Estimates for ideal, clean interfaces

{"formula": "I-42m Cu2ZnGeS4(001) on R-3c NaNO3(10-11)", "xc": "surrogate r²SCAN+rVV10", "separation work [J/m2]": 0.32}